Learned estimates of DFT results for real and hypothetical materials (not first-principles results):

Cd15O28 in P-1 was studied in ML-r2SCAN+U, where its conduction-band effective mass equals 1.25 m0.
melt-quenched amorphous silicon-nitrogen-hydrogen (50 at.% Si, 24 at.% N and 26 at.% H, 1.985 g/cm3) was studied in ML-r2SCAN (remark: a learned potential made the glass), where its zero-frequency dielectric constant equals 8.4.